Estimates, from a fitted model

For each compound: ML-estimated elastic constant C12 [GPa]; ML-estimated compression modulus [GPa]; ML-estimated formation enthalpy [eV/atom]
Ga3PH6CuSO14 61 69 -1.67
Mn0.79Ni0.21 79 102 -0.13
Co2Tl5TmN12O24 24.2 33.6 -0.59
TaC0.9024N0.0376 (Fm-3m, #225) 136 344 -0.74
Fe0.98Ni0.02 133 157 0.01
Sn0.1Ge0.9O2 85 140 -1.94
Al67Cu19.87W13.13 75 121 -0.21
Ti2Ce2O7 113 161 -3.64